Estimated by a model fitted to DFT

diamond cubic Si in Fd-3m, Ag on Si's site next to interstitial vanadium (V, which isn't a vacancy) by ML-HSE06 (remark: shallow levels aren't counted) → transition level below conduction band (+1/0) 0.84 eV
hexagonal La2O3 in P-3m1, C substitutional on O next to an interstitial Fe atom by ML-predicted HSE06 (remark: shallow levels aren't counted) → transition level below conduction band (+2/+1) 2.45 eV
ceria (CeO2) in Fm-3m, In on Ce's site next to Mg on Ce's site by ML-estimated HSE06 (remark: shallow levels aren't counted) → transition level below conduction band (-1/-3) 2.13 eV
wurtzite AlN in P63mc, La on Al's site next to interstitial C by ML-estimated HSE06 (remark: shallow levels aren't counted) → transition level below conduction band (+2/+1) 3.84 eV